Properties predicted by machine learning for possibly hypothetical materials (not first-principles results)

cubic CdMn$_{3}$S$_{4}$ (P-43m, no. 215) (temperature: 300) was studied in ML-r2SCAN+rVV10, where its directionally averaged lattice thermal conductivity κ$_{l}$ at 300 K for a monoisotopic composition (Peierls–Boltzmann equation, r2SCAN) equals 10.8 W/(m·K).
Within ML-r2SCAN+U, monoclinic K$_{6}$MgCo$_{2}$As$_{2}$O$_{11}$ (P2$_{1}$/c, no. 14) (at 300 K) is found to have a lattice thermal conductivity without isotope scattering of 0.90 W/(m·K).
triclinic TaB$_{2}$SbO$_{8}$ (P-1, no. 2) was studied in ML-r2SCAN meta-GGA, where its directionally averaged lattice thermal conductivity κ$_{l}$ at 300 K for a monoisotopic composition (Peierls–Boltzmann equation, r2SCAN) equals 16.9 W/(m·K).
Within ML-r2SCAN meta-GGA, trigonal Cu$_{2}$Sc$_{2}$Sn$_{4}$O$_{13}$ (P3m1, no. 156) (at 300 K) is found to have a lattice thermal conductivity without isotope scattering of 4.1 W/(m·K).